Estimated by a model fitted to DFT

{"formula": "Ti5Se4(110) grown on RuSb2(101)", "xc": "ML-predicted r²SCAN+rVV10", "remark": "this method failed a lab check: work of separation", "work per unit area to separate the interface into two free surfaces [J/m^2]": 1.4}
{"formula": "NbAu2(10-10) grown on Na3Sb(10-10)", "xc": "ML-predicted r²SCAN+rVV10", "remark": "this method failed a lab check: work of separation", "work per unit area to separate the interface into two free surfaces [J/m^2]": 1.6}
{"formula": "P4/mmm TiAlN2(110) [rock salt (100)] on R32 Ni3S2(01-12)", "xc": "ML-predicted r²SCAN+rVV10", "work per unit area to separate the interface into two free surfaces [J/m^2]": 2}
{"formula": "HoRh(110) grown on MoP2(111)", "xc": "ML-predicted r²SCAN+rVV10", "work per unit area to separate the interface into two free surfaces [J/m^2]": 3.1}
{"formula": "Pm-3n V3Si(110) on Fm-3m Yb(111)", "xc": "ML-predicted r²SCAN+rVV10", "work per unit area to separate the interface into two free surfaces [J/m^2]": 2.6}
{"formula": "Bi(01-12) grown on SrCaGe(100)", "xc": "ML-predicted r²SCAN+rVV10", "remark": "this method failed a lab check: work of separation", "work per unit area to separate the interface into two free surfaces [J/m^2]": 1.2}
{"formula": "W5Si3(110) grown on AlTi4N3(0001)", "xc": "ML-predicted r²SCAN+rVV10", "work per unit area to separate the interface into two free surfaces [J/m^2]": 5.3}
{"formula": "FeNi3(111) grown on Nb(110)", "xc": "ML-predicted r²SCAN+rVV10", "work per unit area to separate the interface into two free surfaces [J/m^2]": 4.7}